Calculated results with some random noise added

[approximate HSE06 hybrid DFT] Si-I, arsenic–antimony complex (As_Si–Sb_Si): pairing energy for (As_Si-Sb_Si)^+ from As_Si^+ + Sb_Si^+ + e⁻ (positive means attraction) = -0.22 eV
[approximate HSE06 hybrid DFT] monoclinic HfO2 (P21/c), Sr on Hf's site next to interstitial F (remark: Sr_Hf–F_i can rearrange into a lower defect; F_i can rearrange into a lower defect): pairing energy for (Sr_Hf-F_i)^3- from Sr_Hf^2- + F_i^- (positive means attraction) = 0.09 eV